This document contains no calculations or measurements, only machine-learned estimates of what each named method would give. Some random noise has been added.

Applied to the Rh(111)/olivine-type BeAl2O4(100) interface with 8.3 Mg atoms per square nanometre (remark: not checked against measurements), estimated r2SCAN gives the work of separation as 2.4 J/m2.
Estimated HSE06 predicts the defect binding energy (pair and separate parts all uncharged, positive means bound) for Sc substituting for Si and a single H atom replacing Ge on neighbouring sites in SiGe (F-43m) to be 2.66 eV.
Note on the nearest-neighbour configuration of one Pd atom in place of a host Ge atom and In substituting for Ge in germanium: binding energy (neutral pair relative to its separate neutral parts, positive if bound) with estimated HSE06 is about 0.3 eV.
Estimated r2SCAN energy of segregation (dopant at the optimal interface site minus dopant in the semiconductor) for interstitial vanadium at the buried interface of Cd (hcp)-covered Si(110) (remark: an idealized interface): -0.86 eV.
Evaluating the energy of segregation (dopant at the optimal interface site minus dopant in the semiconductor) for Mo at an interstitial site at the interface between Pd and Si(001) (remark: an idealized interface) with estimated r2SCAN gives about -2.2 eV.
Method: estimated r2SCAN; property: bulk-to-interface transfer energy (dopant energy at the best interface site minus that in the semiconductor); structure: the TiSi/SiGe(001) heterointerface hosting an extra H atom between lattice sites (remark: an idealized interface); value: -0.94 eV.
Next is the Mo interstitial trapped at an empty O lattice site in Cu2O, where estimated HSE06 puts the binding energy (energy released when two neutral defects form a neutral pair) at 0.5 eV.
